- mercury tin fluoride (HgSnF<sub>6</sub>) (R-3), Li<sub>Hg</sub>, in the growth that favours it most: ML-r2SCAN with HSE06 band edges (remark: further charges may be stable) formation energy (E<sub>F</sub> = E<sub>g</sub>/2) 0.91 eV
- Ta<sub>35</sub>Zn<sub>65</sub> amorphous alloy: ML-DFT (r2SCAN) (remark: a learned potential made the glass) formation energy E<sub>f</sub> 0.07 eV/atom
- SmYCoF9 (P-1): ML-r2SCAN+U (remark: without LO-TO splitting) ω<sub>max</sub>(Γ) 608 cm⁻¹
- thallium yttrium manganese sulfide (TlYMnS<sub>3</sub>) (Cmcm): ML-r2SCAN+rVV10 effective mass of holes 2.06 m_0
- Hf4 O24 P6 Sr1 (R-3): ML-hybrid DFT (HSE06) high-frequency relative permittivity 2.72
- F1 Se2 Sr1 Y1 (Cc): ML-r2SCAN and r2SCAN+rVV10 total (electronic + ionic) dielectric constant 13.8
- AgBeGaGeTe4 (I-4), (130) surface: an ML model of the study of adsorption in HSE06+D4 (starting from r2SCAN's structures) HSE06-D4 E<sub>ad</sub> of O 0.10 eV
- potassium lanthanum yttrium selenide (K<sub>3</sub>La<sub>2</sub>YSe<sub>6</sub>) (C2/m): ML-GW (G0W0 from r2SCAN) estimated energy band gap 3.75 eV
- potassium niobium oxide (K<sub>3</sub>NbO<sub>4</sub>) (P2/c): ML-r2SCAN and r2SCAN+rVV10 total (electronic + ionic) dielectric constant 11.5
- Cu2Pd3O5 (P42/m): ML-DFT (r2SCAN) estimated energy band gap 0.21 eV
- a-Si<sub>23</sub>Se<sub>22</sub>Sb<sub>4</sub>Te<sub>51</sub>: ML-r2SCAN+rVV10 (remark: a learned potential made the glass) elastic modulus 14.7 GPa
- B1 Li1 S2 (R-3m): ML-DFT (r2SCAN) effective mass of holes 0.82 m_0